Estimates, from a fitted model

Columns: ML-estimated work function [eV]; ML-estimated nanoindentation hardness [GPa]; ML-estimated melting point T_m [kelvins]; ML-estimated polycrystalline bulk modulus [GPa]
Al₆Er₃Sr: 3.08 4.54 1522 71
Mg₃Ge₂Te₅: 4.88 1.66 1078 36.4
Re₀.₇₅Hf₀.₂₅: 4.37 8.4 3097 285
Pr2AlGa4: 3.78 4.29 1440 72
Ti₀.₈₄Ni₀.₂₁Al₁.₉₄₄Si₀.₀₀₆: 4.54 5.8 1624 114
BaRh: 2.17 1.81 1195 42.6
AgTlSeF: 4.95 0.70 739 38.2
Cd₁₁Sb₄O₂₄: 5.28 5.7 1667 148
CuNiO₂: 5.71 5.4 1690 148
Cd₂H₁₈Ge₃I₇N₉: 5.01 1.15 598 16.9
Ti₀.₇Si₀.₃N: 4.14 21.7 2416 264
SrGeS₂: 4.30 2.07 1224 42.3
Eu₂S₃: 4.25 2.93 1834 81
AgBaSeF: 4.59 1.47 1376 53
Nb3SiSe6: 4.75 4.45 1611 75
Si2GeS6: 5.64 2.95 1188 23.8
La₁.₁Sr₁.₉Mn₂O₇: 4.09 8.5 1994 134
TlBi₀.₄Cr₀.₆Te₂: 4.54 0.86 951 31.5
TaCo₁.₈₄Ni₀.₀₈: 4.50 14.8 1865 243
AsSbSSe₂: 5.19 0.66 728 27.5
La0.7Sr0.3B6 (Pm-3m): 2.51 28.0 2880 169
Cd₄Sr: 3.68 1.67 843 41.1
Co₁₂Ho₂Sb₇: 4.35 6.1 1530 128
La₀.₁₈Ca₀.₈₂B₆: 2.68 28.0 2661 165